Within ML-r²SCAN, amorphous Al–Sc–Ta–O (34.1 at.% Al, 3.1 at.% Sc, 2 at.% Ta and 60.8 at.% O) (remark: a learned potential made the glass) is found to have a predicted gap with tail states of 4.12 eV.
Within ML-HSE, amorphous Si–Al–Y–O–N (25.6 at.% Si, 7.4 at.% Al, 4.1 at.% Y, 51.5 at.% O and 11.3 at.% N) (remark: a learned potential made the glass) is found to have a predicted gap with tail states of 4.85 eV.
Within ML-HSE, amorphous Sr–Te–Y–Sc–O (19 at.% Sr, 12.8 at.% Te, 6.6 at.% Y, 2.9 at.% Sc and 58.8 at.% O) (remark: a learned potential made the glass) is found to have a predicted gap with tail states of 4.02 eV.
Within ML-r2SCAN+D3, amorphous Ge28Se63S9 (remark: a learned potential made the glass) is found to have a predicted energy gap excluding band tails of 1.82 eV.
Within ML-HSE, amorphous As41Ga7Se52 (remark: a learned potential made the glass) is found to have a predicted energy gap excluding band tails of 2.06 eV.
Within ML-HSE, amorphous GaGeTeSe (atomic ratio Ga:Ge:Te:Se = 9:37:23:31) (remark: a learned potential made the glass) is found to have a predicted energy gap excluding band tails of 1.62 eV.
amorphous GeSbTeSe (atomic ratio Ge:Sb:Te:Se = 6:9:65:20) was studied in ML-r2SCAN+D3 (remark: a learned potential made the glass), where its predicted energy gap excluding band tails equals 0.97 eV.
amorphous Si–Ta–La–O (13.2 at.% Si, 12.6 at.% Ta, 6.5 at.% La and 67.7 at.% O) was studied in ML-HSE (remark: a learned potential made the glass), where its predicted gap with tail states equals 5.16 eV.
Within ML-r²SCAN, amorphous Al61Si32La7 oxide (remark: a learned potential made the glass) is found to have a predicted gap with tail states of 4.26 eV.
amorphous S33Te67 was studied in ML-r2SCAN+D3 (remark: a learned potential made the glass), where its predicted energy gap excluding band tails equals 0.93 eV.
amorphous Si81Al15Y4 oxide was studied in ML-r²SCAN (remark: a learned potential made the glass), where its predicted gap with tail states equals 4.93 eV.
amorphous Si33Sb9Se58 was studied in ML-r2SCAN+D3 (remark: a learned potential made the glass), where its predicted energy gap excluding band tails equals 2.02 eV.
amorphous Sb27Ge20Si19S25Se9 was studied in ML-r2SCAN+D3 (remark: a learned potential made the glass), where its predicted energy gap excluding band tails equals 1.35 eV.
amorphous Si–Al–Ta–Sc–O–N (20.1 at.% Si, 10.4 at.% Al, 4.3 at.% Ta, 3.9 at.% Sc, 39.2 at.% O and 22.1 at.% N) was studied in ML-r²SCAN (remark: a learned potential made the glass), where its predicted gap with tail states equals 2.88 eV.
amorphous La–Al–Y–O (18.8 at.% La, 14 at.% Al, 7.2 at.% Y and 60 at.% O) was studied in ML-r²SCAN (remark: a learned potential made the glass), where its predicted gap with tail states equals 4.04 eV.
amorphous Y46Sb44Sr10 oxide was studied in ML-r²SCAN (remark: a learned potential made the glass), where its predicted gap with tail states equals 3.25 eV.
amorphous GeSiTeSe (atomic ratio Ge:Si:Te:Se = 54:3:11:32) was studied in ML-HSE (remark: a learned potential made the glass), where its predicted energy gap excluding band tails equals 1.54 eV.
Within ML-r²SCAN, amorphous Al–Y–La–Si–O (16.4 at.% Al, 9.4 at.% Y, 8.6 at.% La, 4.7 at.% Si and 60.9 at.% O) (remark: a learned potential made the glass) is found to have a predicted gap with tail states of 4.29 eV.
amorphous Si–Ta–O–N (33.4 at.% Si, 1.8 at.% Ta, 51.8 at.% O and 13 at.% N) was studied in ML-r²SCAN (remark: a learned potential made the glass), where its predicted gap with tail states equals 2.99 eV.
Within ML-r2SCAN+D3, amorphous SiSbTeSe (atomic ratio Si:Sb:Te:Se = 11:9:58:22) (remark: a learned potential made the glass) is found to have a predicted energy gap excluding band tails of 1.11 eV.
amorphous Si–Sc–O–N (25.9 at.% Si, 10.1 at.% Sc, 58.3 at.% O and 5.8 at.% N) was studied in ML-r²SCAN (remark: a learned potential made the glass), where its predicted gap with tail states equals 3.67 eV.
amorphous SiS (atomic ratio Si:S = 11:89) was studied in ML-r2SCAN+D3 (remark: a learned potential made the glass), where its predicted energy gap excluding band tails equals 2.63 eV.
amorphous GeAsSe (atomic ratio Ge:As:Se = 20:15:65) was studied in ML-HSE (remark: a learned potential made the glass), where its predicted energy gap excluding band tails equals 2.34 eV.
Within ML-r²SCAN, amorphous Ca–Ge–O–N (23.1 at.% Ca, 21.3 at.% Ge, 35 at.% O and 20.5 at.% N) (remark: a learned potential made the glass) is found to have a predicted gap with tail states of 2.75 eV.